Rough figures, taken from calculations and perturbed at random

Calculations on substitutional C on the O sublattice paired with Mg replacing a Hf atom in HfO2 in Pca21 with approximate HSE06 (remark: the host may rearrange around Mg_Hf(0)) yield a binding energy with pair and constituents neutral of 5.76 eV.

Calculations on Mn on Ga's site next to interstitial F in wurtzite GaN with approximate HSE06 (remark: Mn_Ga–F_i can rearrange into a lower defect; F_i can rearrange into a lower defect) yield a binding energy evaluated at the conduction band's bottom of -0.37 eV.

With approximate HSE06, we obtain for Ta at a Hf site beside Mg on the Hf site in Hf0.5Zr0.5O2 in hafnia's polar orthorhombic form, with Hf and Zr in alternate (001) planes (remark: some electrons of Mg_Hf–Ta_Hf(-5) may be the host's own; Mg_Hf–Ta_Hf(-5) may not be converged; some electrons of Ta_Hf(-3) may be the host's own) an association energy for Mg_Hf(-2) + Ta_Hf(-3) → Mg_Hf–Ta_Hf(-5) of -0.27 eV.